ML-r2SCANh predicts that CaScAsF2 (space group P3m1) has a static ε_r of 19.
ML-r2SCANh predicts that Sr4YEr2ScO12 (space group No. 225) has a static ε_r of 26.
ML-r2SCAN meta-GGA predicts that Ca3Zr2Ga2SnO12 (space group No. 122) has a static ε_r of 18.
ML-r2SCAN and r2SCAN+rVV10 gives Ca3Ga2HgTe5Se2 (space group No. 4) a static ε_r of 15.
ML-r2SCANh gives SrSnGe2S6 (space group No. 15) a static ε_r of 18.
ML-r2SCANh gives TeSnO3 (space group No. 148) a static ε_r of 12.
ML-r2SCAN meta-GGA predicts that chromium dinitride (space group No. 194) has a static ε_r of 24.
ML-r2SCAN and r2SCAN+rVV10 gives Ca5Be3Se4S4 (space group No. 160) a static ε_r of 11.
ML-r2SCAN+U and HSE06 gives Ca4Be3Zn4NiGe12O36 (space group No. 15) a static ε_r of 10.
ML-r2SCANh predicts that SrHfN2 (space group No. 166) has a static ε_r of 99.
ML-r2SCAN meta-GGA gives HoTm3S6 (space group No. 2) a static ε_r of 15.
ML-r2SCAN meta-GGA predicts that Sr3Pr2GaClO7 (space group P-1) has a static ε_r of 17.
ML-r2SCANh predicts that LaCdAlTiO6 (space group No. 7) has a static ε_r of 40.
ML-r2SCAN+U and HSE06 predicts that TiO(SO4)·H2O (space group No. 19) has a static ε_r of 13.
ML-r2SCAN+U, with HSE06's ε∞ predicts that Na4MgIn2Fe2NiO10 (space group No. 2) has a static ε_r of 13.
ML-r2SCAN+U gives Ti2WO6 (space group No. 31) a static ε_r of 58.
ML-r2SCAN and r2SCAN+rVV10 gives YPSe2O2 (space group No. 2) a static ε_r of 9.
ML-r2SCAN and r2SCAN+rVV10 predicts that Nb3OBr7 (space group Cm) has a static ε_r of 8.
ML-r2SCAN meta-GGA gives DyLiO2 (space group No. 62) a static ε_r of 14.
ML-r2SCAN+U and HSE06 predicts that Rb2IrCr4O14·2H2O (space group P-1) has a static ε_r of 7.
ML-HSE06 hybrid DFT gives Zn9Sn2Te2Se6 (space group No. 205) a static ε_r of 15.
ML-r2SCAN and r2SCAN+rVV10 predicts that Ga5Sb3S3 (space group No. 25) has a static ε_r of 13.
ML-r2SCAN+U and HSE06 gives SrFe4O7 (space group No. 176) a static ε_r of 15.
ML-r2SCAN and PBEsol+U gives Sr3Mn2AgAs4 (space group No. 4) a static ε_r of 20.
ML-HSE06 hybrid DFT gives LiPbIO6 (space group No. 149) a static ε_r of 13.
ML-r2SCAN and r2SCAN+rVV10 predicts that Sr4BiSbO (space group I4mm) has a static ε_r of 18.
ML-r2SCANh gives sodium zinc phosphate (space group No. 173) a static ε_r of 5.7.
ML-r2SCAN+U and HSE06 gives RbNaNiH4 (space group No. 18) a static ε_r of 7.
ML-r2SCAN+rVV10 and HSE06 predicts that RbCuUSe3 (space group Cmcm) has a static ε_r of 11.
ML-PBEsol+U gives RbLaTe2O8 (space group C2/c) a static ε_r of 12.
ML-r2SCANh gives BaTaNbO6 (space group No. 2) a static ε_r of 16.
ML-r2SCAN meta-GGA gives Ca2Ni2O5(OH)2·H2O (space group No. 43) a static ε_r of 10.